Q: What does ML-HSE06 give for cubic As$_6$FeO$_{24}$Sb$_2$V$_3$ (#216)?
A: The estimated band gap is 2.36 eV.

Q: What does ML-DD-RSH-CAM give for the point defect $\mathrm{Th_{In}}$ in tetragonal ordered In$_{0.5}$Ga$_{0.5}$N (#122) (remark: further charges may be stable)?
A: The transition level above valence band (0/-1) is 2.32 eV.

Task: estimate the ML-r²SCAN, quasi-harmonic to first order result for orthorhombic AlYZr$_2$ (#63).
Answer: mean linear thermal expansion at 300 K by r2SCAN 8.6 10⁻⁶/K

Q: What does ML-r²SCAN+U give for CuBeMo2O8 (P1)?
A: The shear modulus is 30.8 GPa.

Q: What does ML-HSE06 give for monoclinic Ni$_2$O$_7$PV (#8)?
A: The electronic permittivity is 3.93.

Q: What does ML-r2SCAN give for tetragonal Al$_7$AuCa$_2$ (#115)?
A: The energy of formation is -0.33 eV/atom.

Task: estimate the ML-HSE06 + spin-orbit coupling result for the Zn$_{0.4375}$Mg$_{0.5625}$S$_{0.25}$Se$_{0.75}$–AlPSb (Sb fraction 0.25) heterointerface (substrate: Ge(001)) (remark: this method failed a lab check).
Answer: electron barrier from the first layer into the second -0.24 eV

Task: estimate the ML-r²SCAN+rVV10 with HSE06 band edges result for the point defect $\mathrm{Br_{S}}$ in rhombohedral BS (#166) (in the growth environment that most promotes this defect) (remark: further charges may be stable).
Answer: formation energy with Fermi level in mid gap 3.49 eV

Q: What does ML-r²SCAN with hybrid band edges give for amorphous MgZrO3 on monolayer WSe2 (remark: a learned potential made the glass; this method failed a lab check)?
A: The electron barrier is 2.06 eV.

Q: What does ML-r²SCAN+rVV10 with HSE06 band edges give for BaI₂(001) on top of Cs₂PtCl₆(110)?
A: The valence offset (film less substrate) is 2.00 eV.

Q: What does ML-HSE06 + spin-orbit coupling give for the SiGe (Ge fraction 0.96875)–SiGe (Ge fraction 0.375) heterointerface (substrate: GaAs(001)) (remark: this method failed a lab check)?
A: The electron barrier from the first layer into the second is -0.40 eV.

Q: What does ML-r²SCAN+rVV10 give for monoclinic Cs$_6$Sb$_3$Y (#11)?
A: The estimated band gap is 0.97 eV.

Task: estimate the ML-r2SCAN result for trigonal F$_6$FrRb$_5$ (#164).
Answer: estimated band gap 5.98 eV

Task: estimate the ML-HSE06 result for CdZn3S4 (Pmmn).
Answer: estimated band gap 2.96 eV

Task: estimate the ML model of a learned potential result for a-Ge$_{20}$S$_{63}$Sb$_{17}$.
Answer: density 3.16 g/cm³

Q: What does ML-r2SCAN give for BaPd4Si4 (I4/m)?
A: The phonon-limited resistivity at 300 K is 41.5 μΩ cm.